Estimates for ideal, clean interfaces

According to ML-predicted r2SCAN+rVV10, TaAs(001) covered by Pb(100) has a work per unit area to separate the interface into two free surfaces of 2.6 J/m². At the ML-predicted r2SCAN+rVV10 level, La(001) on top of MoO2(−101) (remark: this method has passed no lab check, and failed one on pairs that react) shows a reversible work per unit area to separate the interface into two free surfaces of 2.93 J/m². At the ML-predicted r2SCAN+rVV10 level, LiRhO2(0001) covered by IrO2(101) (remark: this method failed a lab check: work of separation) shows a work per unit area to separate the interface into two free surfaces of 1.05 J/m². According to ML-predicted r2SCAN+rVV10, trigonal La2O3(0001) covered by ScF3(110) has a work per unit area to separate the interface into two free surfaces of 1.19 J/m². According to ML-predicted r2SCAN+rVV10, SrGeTeO6(11-20) covered by TiO2(101) (P42/mnm) has a work per unit area to separate the interface into two free surfaces of 1.5 J/m². At the ML-predicted r2SCAN+rVV10 level, GaAs(111)A covered by NaErS2(0001) shows a work per unit area to separate the interface into two free surfaces of 0.59 J/m². According to ML-predicted r2SCAN+rVV10, SiO2(100) (P41212) covered by MgCu2(110) (remark: this method failed a lab check: work of separation) has a work per unit area to separate the interface into two free surfaces of 2.82 J/m². At the ML-predicted r2SCAN+rVV10 level, I4/mmm MoSi2(101) on Im-3m Ta(100) shows a work per unit area to separate the interface into two free surfaces of 4.98 J/m². According to ML-predicted r2SCAN+rVV10, RhSi(100) covered by Pd3S(110) has a work per unit area to separate the interface into two free surfaces of 2.94 J/m². At the ML-predicted r2SCAN+rVV10 level, VTc(110) covered by HfSi2(001) shows a work per unit area to separate the interface into two free surfaces of 4.4 J/m². At the ML-predicted r2SCAN+rVV10 level, P63/mcm Sc5Si3(0001) on P63mc CdBr2(0001) [4H polytype] (remark: this method failed a lab check: work of separation) shows a work per unit area to separate the interface into two free surfaces of 1.2 J/m². According to ML-predicted r2SCAN+rVV10, Fm-3m Ni(100) on Pnma Li3PO4(110) (remark: this method failed a lab check: work of separation) has a work per unit area to separate the interface into two free surfaces of 0.79 J/m². According to ML-predicted r2SCAN+rVV10, ZnIn2Te4(100) covered by LaRh(010) (remark: this method failed a lab check: work of separation) has a work per unit area to separate the interface into two free surfaces of 1.28 J/m². At the ML-predicted r2SCAN+rVV10 level, Co(0001) on top of LiTaO3(10−10) (remark: this method failed a lab check: a work of adhesion's change between two substrates) shows a reversible work per unit area to separate the interface into two free surfaces of 1.38 J/m². At the ML-predicted r2SCAN+rVV10 level, RbI(100) covered by Hf3Ge(100) (remark: this method failed a lab check: work of separation) shows a work per unit area to separate the interface into two free surfaces of 0.63 J/m². At the ML-predicted r2SCAN+rVV10 level, HgCdTe2(100) [zincblende (110)] covered by Ti3AlN(110) (remark: this method failed a lab check: work of separation) shows a work per unit area to separate the interface into two free surfaces of 2.37 J/m². According to ML-predicted r2SCAN+rVV10, AlTaO4(010) covered by V3Si(100) (remark: this method failed a lab check: work of separation) has a work per unit area to separate the interface into two free surfaces of 2.16 J/m². At the ML-predicted r2SCAN+rVV10 level, Co2MnSn(111) covered by Hf2Ge(112) shows a work per unit area to separate the interface into two free surfaces of 4.29 J/m². According to ML-predicted r2SCAN+rVV10, YGe(001) covered by Ru2B3(10-12) has a work per unit area to separate the interface into two free surfaces of 2.74 J/m². At the ML-predicted r2SCAN+rVV10 level, Pm-3m YAg(110) on Cmcm Zr3AlN(021) shows a work per unit area to separate the interface into two free surfaces of 2.59 J/m². At the ML-predicted r2SCAN+rVV10 level, Pt(001) on SrF2(110) (fluorite structure) (remark: this method failed a lab check: a work of adhesion's change between two substrates) shows a reversible work per unit area to separate the interface into two free surfaces of 0.61 J/m². At the ML-predicted r2SCAN+rVV10 level, Imma Zn2SnO4(001) [spinel (100)] on Fm-3m YN(100) shows a work per unit area to separate the interface into two free surfaces of 1.57 J/m². At the ML-predicted r2SCAN+rVV10 level, ThCl4(001) covered by Fe4N(100) (remark: this method failed a lab check: work of separation) shows a work per unit area to separate the interface into two free surfaces of 0.94 J/m². According to ML-predicted r2SCAN+rVV10, Cu6Sn5(110) covered by VNi3(112) has a work per unit area to separate the interface into two free surfaces of 3.08 J/m².